# ML estimates for real and hypothetical materials (not calculations)

[ML-r2SCAN] Y₃Ag₂Cr (#123): plasma frequency = 3.81 eV
[ML-r2SCAN] Mo2ZnB2 (R-3m): plasma frequency = 4.03 eV
[ML-r2SCAN] Ni₃Pt₁₃ (#229): plasma frequency = 5.81 eV
[ML-r2SCAN] Ca2Ir3InSi4 (P-4m2): plasma frequency = 4.44 eV
[ML-r2SCAN] CaZr₂Ti₂Ag₂Pd₄ (#10): plasma frequency = 2.83 eV
[ML-r2SCAN] Ca5ZrZn5Au2 (P6/mmm): plasma frequency = 3.26 eV
[ML-r2SCAN] La₈In (#139): plasma frequency = 2.98 eV
[ML-r²SCAN+rVV10] NbZn₇Sn₇SeS₇ (#8): plasma frequency = 1.69 eV
[ML-r2SCAN] Th₅CdAlAs₃ (#99): plasma frequency = 3.08 eV
[ML-r2SCAN] Co2NbIn (P4/mmm): plasma frequency = 3.09 eV
[ML-r2SCAN] Sr₂Pt₄Ga₃Si (#115): plasma frequency = 4.47 eV
[ML-r²SCAN+rVV10] Sr3Y4GeBi8Sb3 (Cmc21): plasma frequency = 3.15 eV
[ML-r2SCAN] Zn₃NiAg₂Pd₃ (#25): plasma frequency = 5.51 eV
[ML-r²SCAN, from the Fermi surface] Ni5MgP (Pm): mean plasma energy ħω_p = 3.00 eV
[ML-r2SCAN] V₄WRu (#65): plasma frequency = 5.56 eV
[ML-r2SCAN] Mn₂₈Ga₃Fe₁₄Pt₃ (#65): plasma frequency = 2.20 eV
[ML-r2SCAN] Zr₄NbRh₃ (#123): plasma frequency = 4.37 eV
[ML-r2SCAN] Ni₃GaSn₂ (#191): plasma frequency = 4.95 eV
[ML-r2SCAN] FeCoAl₃ (#12): plasma frequency = 1.97 eV
[ML-r2SCAN] Zr₅Fe₄Rh (#123): plasma frequency = 3.59 eV
[ML-r2SCAN] YRh₂Ga₄ (#136): plasma frequency = 4.33 eV
[ML-r2SCAN] CaIr₃Ge₇ (#167): plasma frequency = 2.41 eV
[ML-r2SCAN] Ca₃ZnIn₃Ga₄Fe₁₀ (#119): plasma frequency = 2.92 eV
[ML-r²SCAN+rVV10] LiPr8Sb9Se5S4 (F-43m): plasma frequency = 3.20 eV